Estimated by a model fitted to DFT

compound	theory	remark	result
Pm-3m NdB6(111) on P63/mmc MoSe2(0001)	estimated r2SCAN+rVV10	this method failed a lab check: work of separation	interface separation energy 0.47 J/m^2
cubic HoTl(100)/rhombohedral RbLaO2(10-14)	estimated r2SCAN+rVV10	this method failed a lab check: work of separation	interface separation energy 1.56 J/m^2
half-Heusler NbFeSb(110)/hexagonal WSe2(0001)	estimated r2SCAN+rVV10	-	interface separation energy 0.64 J/m^2
hexagonal Nb3Se4(10-10)/cubic SrTe(100)	estimated r2SCAN+rVV10	this method failed a lab check: work of separation	interface separation energy 0.79 J/m^2
hexagonal Mg(0001)/cubic Li2Te(111)	estimated r2SCAN+rVV10	this method failed a lab check: work of separation	interface separation energy 0.37 J/m^2
I41md NbP(001) on P-3m1 NiTe2(0001)	estimated r2SCAN+rVV10	-	interface separation energy 2.73 J/m^2
I4/mmm Ca4Bi2O(001) on Immm Li2PdO2(001)	estimated r2SCAN+rVV10	-	interface separation energy 0.71 J/m^2
P6/mmm SrPd5(10-10) on P6/mmm ThIr5(0001)	estimated r2SCAN+rVV10	-	interface separation energy 4.23 J/m^2
V(110) on top of litharge-type SnO(001)	estimated r2SCAN+rVV10	this method failed a lab check: a work of adhesion's change between two substrates	work of interfacial separation per unit area 1.56 J/m^2
cubic LaTe(100)/A15 Nb3Au(100)	estimated r2SCAN+rVV10	-	interface separation energy 1.83 J/m^2
Os(0001) on top of orthorhombic perovskite-type NaTaO3(001)	estimated r2SCAN+rVV10	this method failed a lab check: a work of adhesion's change between two substrates	work of interfacial separation per unit area 1.14 J/m^2
P63/mmc NiAs(10-11) on P6/mmm NbB2(0001)	estimated r2SCAN+rVV10	-	interface separation energy 4.3 J/m^2
orthorhombic V3B4(001)/tetragonal InGaAs2(001) [zincblende (100)]	estimated r2SCAN+rVV10	this method failed a lab check: work of separation	interface separation energy 2.64 J/m^2
tetragonal ZrO2(100)/rhombohedral Sr3P2O8(0001)	estimated r2SCAN+rVV10	-	interface separation energy 1.04 J/m^2
tetragonal InBi(001)/cubic FeNi3(110)	estimated r2SCAN+rVV10	-	interface separation energy 1.91 J/m^2
bcc V(110)/MoSi2-type TaNi2(110)	estimated r2SCAN+rVV10	-	interface separation energy 4.94 J/m^2
P63/mcm Hf5Ge3(10-10) on R-3m RbSmO2(10-14)	estimated r2SCAN+rVV10	this method failed a lab check: work of separation	interface separation energy 1.55 J/m^2
Pm-3n V3Sn(110) on Pm-3m ZrRh3(111)	estimated r2SCAN+rVV10	-	interface separation energy 5.03 J/m^2
orthorhombic ZnSb(001)/orthorhombic CaH2(011)	estimated r2SCAN+rVV10	-	interface separation energy 1.13 J/m^2
cubic Rb2S(111)/β-PbF2(111)	estimated r2SCAN+rVV10	-	interface separation energy 0.32 J/m^2
Im-3m Ta(110) on P63/mmc AuSn(10-11)	estimated r2SCAN+rVV10	-	interface separation energy 3.01 J/m^2
Fm-3m Rh(100) on R-3c LaCuO3(01-12)	estimated r2SCAN+rVV10	-	interface separation energy 3.97 J/m^2
AuCu3-type TmIn3(110)/trigonal SnS2(0001)	estimated r2SCAN+rVV10	this method failed a lab check: work of separation	interface separation energy 1.39 J/m^2
CrB-type TaB(001)/tetragonal CuGaTe2(103)	estimated r2SCAN+rVV10	this method failed a lab check: work of separation	interface separation energy 2.24 J/m^2